Estimated by a model fitted to DFT

According to ML-estimated r2SCAN+rVV10, a film of tetragonal Sr$_{2}$TiO$_{4}$(001) on cubic AlAs(110) has a work of separation per unit area of 1.12 J/m^2.
At the ML-estimated r2SCAN+rVV10 level, the interface between Mg(0001) and B-terminated CuAl2-structured W$_{2}$B(001) (remark: this method has passed no lab check, and failed one on pairs that react) shows an interface separation energy of 2.4 J/m^2.
According to ML-estimated r2SCAN+rVV10, a film of hexagonal Mo$_{2}$GaC(10$\bar{1}$2) on tetragonal Ba$_{2}$SnO$_{4}$(001) (remark: this method failed a lab check: work of separation) has a work of separation per unit area of 1.17 J/m^2.
At the ML-estimated r2SCAN+rVV10 level, a film of cubic LaN(100) on orthorhombic Ca$_{3}$Ti$_{2}$O$_{7}$(100) shows a work of separation per unit area of 1.97 J/m^2.
At the ML-estimated r2SCAN+rVV10 level, a film of cubic YIr$_{2}$(110) on monoclinic Bi$_{2}$O$_{3}$(10$\bar{1}$) (remark: this method failed a lab check: work of separation) shows a work of separation per unit area of 1.7 J/m^2.
According to ML-estimated r2SCAN+rVV10, a film of tetragonal NbAs(103) on tetragonal TiAl$_{3}$(112) has a work of separation per unit area of 2.49 J/m^2.
At the ML-estimated r2SCAN+rVV10 level, P63/mmc V2GaC(0001) on P42/mnm MoO2(001) shows a work of separation per unit area of 3.74 J/m^2.
According to ML-estimated r2SCAN+rVV10, the interface between La(001) and orthorhombic perovskite-structured LaGaO$_{3}$(010) (remark: this method failed a lab check: a work of adhesion's change between two substrates) has an interface separation energy of 3.55 J/m^2.
At the ML-estimated r2SCAN+rVV10 level, I4/mcm Ta2Ni(110) on Fm-3m LiCl(100) (remark: this method failed a lab check: work of separation) shows a work of separation per unit area of 0.88 J/m^2.
According to ML-estimated r2SCAN+rVV10, the interface between Sc(0001) and CuAl2-structured Ta$_{2}$Si(101) (remark: this method has passed no lab check, and failed one on pairs that react) has an interface separation energy of 3.48 J/m^2.
At the ML-estimated r2SCAN+rVV10 level, a film of tetragonal Mo$_{2}$N(101) on hexagonal Ti$_{3}$AlC$_{2}$(0001) shows a work of separation per unit area of 4.32 J/m^2.
At the ML-estimated r2SCAN+rVV10 level, F-43m InAs(110) on I-42d CdSnP2(101) shows a work of separation per unit area of 0.93 J/m^2.
At the ML-estimated r2SCAN+rVV10 level, a film of cubic YIr$_{2}$(100) on hexagonal Os(0001) shows a work of separation per unit area of 4.39 J/m^2.
According to ML-estimated r2SCAN+rVV10, a film of hexagonal Nb$_{3}$S$_{4}$(11$\bar{2}$0) on cubic Co$_{2}$FeSi(111) has a work of separation per unit area of 2.2 J/m^2.
According to ML-estimated r2SCAN+rVV10, Pm-3m LaSn3(110) on P63/m Nb3S4(10-10) has a work of separation per unit area of 1.74 J/m^2.
At the ML-estimated r2SCAN+rVV10 level, P63/mmc Ru(10-10) on I4/m Ba2CaWO6(110) (remark: this method failed a lab check: work of separation) shows a work of separation per unit area of 2.06 J/m^2.
According to ML-estimated r2SCAN+rVV10, a film of cubic TaC(100) on orthorhombic BaCl$_{2}$(100) (remark: this method failed a lab check: work of separation) has a work of separation per unit area of 0.56 J/m^2.
According to ML-estimated r2SCAN+rVV10, P63/mmc PtSb(10-10) on P-3m1 La2O2S(0001) (remark: this method failed a lab check: work of separation) has a work of separation per unit area of 0.45 J/m^2.
According to ML-estimated r2SCAN+rVV10, a film of rhombohedral NaTmS$_{2}$(10$\bar{1}$4) on cubic SiGe(110) has a work of separation per unit area of 0.91 J/m^2.
According to ML-estimated r2SCAN+rVV10, a film of orthorhombic RuB$_{2}$(100) on cubic InP(111)A (remark: this method failed a lab check: work of separation) has a work of separation per unit area of 1.79 J/m^2.
According to ML-estimated r2SCAN+rVV10, Fd-3m YNi2(100) on Fm-3m Al(110) has a work of separation per unit area of 3.5 J/m^2.
At the ML-estimated r2SCAN+rVV10 level, F-43m ZnTe(110) on I-42d MgGeAs2(001) shows a work of separation per unit area of 0.71 J/m^2.
At the ML-estimated r2SCAN+rVV10 level, a film of cubic Rh(111) on orthorhombic V$_{3}$B$_{4}$(110) shows a work of separation per unit area of 4.98 J/m^2.
According to ML-estimated r2SCAN+rVV10, a film of hexagonal Ta$_{5}$N$_{6}$(0001) on orthorhombic W$_{2}$C(010) has a work of separation per unit area of 3.23 J/m^2.